Approximate values from a learned model for known or invented materials.

Compound	Space group	Method	Result
orthorhombic Ba2BiInO5	Cmc2_1	ML-r²SCAN+rVV10 and r²SCAN	maximum shear piezoelectric response d_shear 21.6 pC/N
triclinic Cs10H24Ga2I6Bi2	P-1	ML-HSE06	predicted minimum direct band gap 4.02 eV